Estimates, from a fitted model

# ML-estimated energy of formation [eV/atom]; ML-estimated melting point T_m [K]; ML-estimated bulk modulus B [GPa]; ML-estimated highest optical phonon frequency [cm^-1]
Hg7Na2: -0.22 491 27.2 135
Ba2NF: -2.0 1466 49.3 341
palladium tetrachloride: -0.41 386 15.7 427
HoIO: -3.0 1753 41.4 506
HgC3I3Cl2: 0.14 444 9.9 1187
Tl3SbCl6: -1.0 562 18.2 247
gallium monoxide: -2.0 1619 95 635
Fe3AsCl14: -0.9 424 12.8 452
AlBrCl6: -1.0 263 7.0 555
Er3I6Te3Tm: -1.6 1289 20.4 182
HgCo2SrS5: -0.8 1250 51 391
Ni3Y2Ge4: -0.73 1521 118 269
MnH8SeO8: -1.2 531 30.7 2832
TiNa2O3: -2.7 1273 65 766
Sc2Rb6Te3Br24: -1.3 758 12.1 241
CeSrS3: -2.3 1656 57 329
iron dihydride: 0.00 897 117 1640
TmSbI6: -0.9 756 11.7 186
CoHg2Cl5: -0.9 556 18.0 339
YH9Be3: -0.24 888 38.3 2092
silver hydride: 0.19 696 55 1050
Ba21Hf3Sn6N10: -0.8 1367 38.6 441
P2_1/c PtRb4Se4: -1.0 912 20.3 241
Sn4In2Te7: -0.32 885 35.4 77.0
Dy2Ti2S7: -1.9 1547 87 387
Im-3m NdY: -0.04 1358 36.7 129
SbSe: -0.23 886 39.8 199
GaH2: 0.05 309 11.8 2257
Zn3Y5: -0.35 1206 53 164
sodium orthothiosilicate (P-1): -1.3 1052 28.6 547
LaH8S8: -0.49 493 15.5 2231
Tb2CO5: -3.1 1903 127 1536